Estimates for ideal, clean interfaces

cubic Nb(100) deposited on cubic Co2FeAl(110) by surrogate r2SCAN+rVV10 → work of separation 4.08 J/m²